Machine-learning estimates, not calculations

Formula & Symmetry & System & Functional & Remark & Result \\
\hline
monoclinic HfO2 & P21/c & In on Hf's site next to a vacancy of Hf & estimated HSE06 hybrid DFT & - & binding energy (positive if they attract) (Fermi level at the conduction band's bottom) -0.66 eV \\
GaAs & - & Si hopping between interstitial positions, q = +1 & ML-predicted r2SCAN meta-GGA & - & migration barrier 0.82 eV \\
α-Al2O3 & - & Be(Al)–I(O) complex & ML-estimated HSE06 hybrid DFT & - & binding energy (positive if they attract) (Be_Al(+1) + I_O(+3) → Be_Al–I_O(+4)) 2.39 eV \\
4H-SiC & - & Sb(C)–Sn(C) complex & surrogate HSE06 hybrid DFT & shallow levels aren't counted & transition level above valence band (+3/+2) 0.12 eV \\
Si & - & Pd(Si)–Cu(i) complex & ML-estimated HSE06 hybrid DFT & - & binding energy (positive if they attract) (between neutral defects) 1.05 eV \\
β-Ga2O3 & - & C(O)–N(O) complex & ML-predicted HSE06 hybrid DFT & shallow levels aren't counted & transition level above valence band (+4/+3) 0.95 eV \\
zinc-blende ZnSe & F-43m & Cl on Se's site next to F on Se's site & estimated HSE06 hybrid DFT & - & binding energy (positive if they attract) (Cl_Se(+1) + F_Se(-1) → Cl_Se–F_Se(0)) 0.71 eV \\
h-BN & P6_3/mmc, #194 & Se(N)–B(i) complex & surrogate HSE06 hybrid DFT & shallow levels aren't counted & transition level above valence band (+1/0) 2.52 eV \\
MgO & - & v(Mg)–v(Mg) complex & ML-HSE06 hybrid DFT & shallow levels aren't counted & transition level above valence band (-3/-4) 2.49 eV \\
CaF2 & Fm-3m, #225 & Sb hopping between interstitial positions, fluorite-type, q = +3 & surrogate r2SCAN meta-GGA & - & migration barrier 1.96 eV \\
InGaZnO4 & P2/m, #10 & Si(Ga)–v(In) complex, ordered arrangement of the alloy atoms & ML-HSE06 hybrid DFT & shallow levels aren't counted & transition level below conduction band (+2/+1) 2.95 eV \\
zinc-blende GaP & F-43m & As on Ga's site next to a vacancy of Ga & ML-HSE06 hybrid DFT & - & binding energy (positive if they attract) (Fermi level at mid-gap) 1.78 eV \\
HfZrO4 & Pc & Si on Zr's site next to interstitial Cu, an ordered alloy & estimated HSE06 hybrid DFT & - & binding energy (positive if they attract) (Si_Zr(0) + Cu_i(-1) → Si_Zr–Cu_i(-1)) 1.43 eV \\
AlN & - & Zn(Al)–N(i) complex & estimated HSE06 hybrid DFT & - & binding energy (positive if they attract) (Zn_Al(0) + N_i(+2) → Zn_Al–N_i(+2)) 1.82 eV \\
InP & - & vanadium hopping between interstitial positions, q = +3 & surrogate HSE06 hybrid DFT & - & migration barrier 1.46 eV \\
bixbyite In2O3 & - & Be(In)–Ge(In) complex & ML-predicted HSE06 hybrid DFT & - & binding energy (positive if they attract) (Fermi level at mid-gap) 0.44 eV \\
GaN & - & La(Ga)–Cu(i) complex & surrogate HSE06 hybrid DFT & - & binding energy (positive if they attract) (Fermi level at the valence band's top) 0.13 eV \\
α-quartz GeO2 & P3_121, #152 & F(O)–Se(O) complex & ML-HSE06 hybrid DFT & - & binding energy (positive if they attract) (Fermi level at mid-gap) 0.49 eV \\
2H-WSe2 & - & O(Se)–Sn(W) complex & ML-estimated HSE06 hybrid DFT & shallow levels aren't counted & transition level above valence band (-1/-2) 0.69 eV \\
α-quartz SiO2 & - & Sc(Si)–Be(i) complex & ML-predicted HSE06 hybrid DFT & shallow levels aren't counted & transition level above valence band (+1/-1) 6.14 eV \\
cubic diamond (C) & - & N(C)–Fe(i) complex & ML-predicted HSE06 hybrid DFT & - & binding energy (positive if they attract) (N_C(-1) + Fe_i(0) → N_C–Fe_i(-1)) 2.68 eV \\
cubic ZnS & - & Ti(Zn)–Cu(i) complex & estimated HSE06 hybrid DFT & - & binding energy (positive if they attract) (between neutral defects) 0.74 eV \\
Si2N2O & Cmc2_1, #36 & Te(N)–N(i) complex & ML-predicted HSE06 hybrid DFT & shallow levels aren't counted & transition level above valence band (0/-1) 3.83 eV \\